According to ML-r2SCAN, C2 In2 Y3(0001) (#166) has a surface energy γ of 0.65 J m⁻². At the ML-r2SCAN level, Ga3 Rh1(113) (#63) shows a surface energy γ of 1.05 J m⁻².